Rough figures, taken from calculations and perturbed at random

Calculations on F on the O site neighboring Hf on the La site in hexagonal lanthanum oxide with approximate HSE yield a transition level above valence band (-1/-2) of 5.61 eV.
With approximate HSE, we obtain for In on the Ga site neighboring N on the O site in monoclinic gallium oxide (remark: In_Ga–N_O(+4) can rearrange into a lower defect; In_Ga–N_O(+4) has rearranged away from the named sites; In_Ga–N_O(+4) may not be converged; the host may rearrange around In_Ga–N_O(+4)) a transition level above valence band (+4/+1) of 0.59 eV.
With approximate HSE, we obtain for Mg on the Si site neighboring a Si antisite on the N site in β-silicon nitride a transition level above valence band (-2/-3) of 4.27 eV.
Calculations on Al on Si's site next to Mg on Si's site in alpha-quartz SiO2 (P3221) with approximate HSE (remark: the host may rearrange around Al_Si–Mg_Si(+1); the host may rearrange around Al_Si–Mg_Si(0)) yield a transition level above valence band (+1/0) of 0.83 eV.
Calculations on Mg on the Al site neighboring a Cu interstitial defect in sapphire (alumina) with approximate HSE (remark: the host may rearrange around Mg_Al–Cu_i(-2); Mg_Al–Cu_i can rearrange into a lower defect) yield a transition level above valence band (0/-2) of 7.83 eV.
Calculations on N on the C site neighboring O on the C site in 3C-silicon carbide (No. 216) with approximate HSE yield a transition level above valence band (+3/+2) of 1.74 eV.
Calculations on F on the O site neighboring a vacancy on the O sublattice in monoclinic hafnium oxide (No. 14) with approximate HSE yield a transition level above valence band (0/-1) of 5.23 eV.
Calculations on Al on the Hf site neighboring Ti on the Hf site in ordered Hf0.5Zr0.5O2 (No. 7) (an ordered alloy) with approximate HSE (remark: Al_Hf–Ti_Hf can rearrange into a lower defect) yield a transition level above valence band (-1/-2) of 3.68 eV.